Machine-learning estimates, not calculations

Within surrogate HSE06, a pair made of a nitrogen interstitial and a nitrogen interstitial (N(i)–N(i)) in monoclinic hafnia (remark: shallow levels aren't counted) is found to have an ε(2+/0) − E_v of 2.35 eV.
A pair made of copper incorporated on the aluminum sublattice and niobium incorporated on the aluminum sublattice (Cu(Al)–Nb(Al)) in sapphire (aluminum oxide) was studied in estimated HSE06 (remark: shallow levels aren't counted), where its ε(2-/3-) − E_v equals 7.82 eV.